a-Sn18.4Hf8.3Al8O65.3 was studied in ML-r²SCAN+rVV10 (remark: a learned potential made the glass), where its tensile modulus equals 142 GPa.